# Surrogate-model predictions for possibly hypothetical materials

Na3Zr2Cu3P6S20 [P-1], (001) surface
functional: ML-r2SCAN+rVV10
surface energy: 0.19 J m-2